Machine-learning estimates for real and hypothetical materials:

Formula	Symmetry	Case	Method	Result
S2Sb2Te	R-3m, #166	temperature: 300 K	ML-r2SCAN meta-GGA	kL (no isotope scattering) 1.28 W/m-K
LaO6RhSe	P-31c, #163	-	ML-r²SCAN+rVV10	isotope-pure κph at T = 300 K, averaged over directions (BTE, r2SCAN) 7.7 W/m-K
BaCaF6La2O2	R3m, #160	-	ML-r2SCAN meta-GGA	isotope-pure κph at T = 300 K, averaged over directions (BTE, r2SCAN) 2.34 W/m-K
Li21MgU7F44	C2/m	at 300 K	ML-r²SCAN+U	kL (no isotope scattering) 1.75 W/m-K
lanthanum aluminum telluride (LaAl3Te6)	C2/m, #12	temperature: 300 K	ML-r²SCAN+rVV10	kL (no isotope scattering) 1.50 W/m-K
Ba2CaMoO6	I4/m	at 300 K	ML-r2SCAN meta-GGA	kL (no isotope scattering) 1.41 W/m-K
BiAc(BO3)2	R-3	at 300 K	ML-r2SCAN meta-GGA	kL (no isotope scattering) 2.08 W/m-K
calcium tin arsenide (Ca4SnAs4)	Cc, #9	-	ML-r²SCAN+rVV10	isotope-pure κph at T = 300 K, averaged over directions (BTE, r2SCAN) 1.19 W/m-K
AgBi2CdS7Ta	P321, #150	temperature: 300 K	ML-r2SCAN meta-GGA	kL (no isotope scattering) 0.74 W/m-K
Mg5Ta4O15	P3	at 300 K	ML-r2SCAN meta-GGA	kL (no isotope scattering) 4.9 W/m-K
O21P6Ta2Zn	P2_1/c, #14	temperature: 300 K	ML-r2SCAN meta-GGA	kL (no isotope scattering) 1.26 W/m-K
intermetallic BaMg5Bi4	P-3m1, #164	-	ML-r²SCAN+rVV10	isotope-pure κph at T = 300 K, averaged over directions (BTE, r2SCAN) 1.19 W/m-K
lithium tin telluride (Li4SnTe4)	P-42_1c, #114	temperature: 300 K	ML-r2SCAN meta-GGA	kL (no isotope scattering) 1.90 W/m-K
yttrium copper iron oxide (YCu3Fe4O12)	Im-3, #204	temperature: 300 K	ML-r²SCAN+U	kL (no isotope scattering) 4.5 W/m-K
Y2InRhO6	P21/c	at 300 K	ML-r2SCAN meta-GGA	kL (no isotope scattering) 4.4 W/m-K
La2S3 (lanthanum sulfide)	Pnma, #62	temperature: 300 K	ML-r2SCAN meta-GGA	kL (no isotope scattering) 2.58 W/m-K
CsGaCr2O8	C2/m	at 300 K	ML-r2SCAN meta-GGA	kL (no isotope scattering) 1.32 W/m-K
SSe2Zn3	Imm2, #44	temperature: 300	ML-r²SCAN+rVV10	isotope-pure κph at T = 300 K, averaged over directions (BTE, r2SCAN) 17.7 W/m-K
lithium bismuth oxide (Li4Bi2O5)	P-1, #2	temperature: 300	ML-r2SCAN meta-GGA	isotope-pure κph at T = 300 K, averaged over directions (BTE, r2SCAN) 1.99 W/m-K
AuAlN2	Pna21	temperature: 300	ML-r2SCAN meta-GGA	isotope-pure κph at T = 300 K, averaged over directions (BTE, r2SCAN) 15.2 W/m-K
Al2Ba2MnO6	R-3m, #166	temperature: 300 K	ML-r²SCAN+U	kL (no isotope scattering) 2.29 W/m-K
AsGaO3	R-3, #148	temperature: 300 K	ML-r²SCAN+rVV10	kL (no isotope scattering) 19.4 W/m-K
Tl2TeO3 (thallium tellurite)	Pban, #50	-	ML-r²SCAN+rVV10	isotope-pure κph at T = 300 K, averaged over directions (BTE, r2SCAN) 0.71 W/m-K
Al6Ge2KRbSb4	C2/c, #15	-	ML-r2SCAN meta-GGA	isotope-pure κph at T = 300 K, averaged over directions (BTE, r2SCAN) 1.24 W/m-K